| formula | space group | theory | ρ [g/cm3] |
|---|---|---|---|
| ScLa2PN4 | P63/mmc | ML-DFT (PBEsol) | 5.85 |
| VNi₅Pt₄ | C2/m | ML-DFT (r2SCAN) | 14.7 |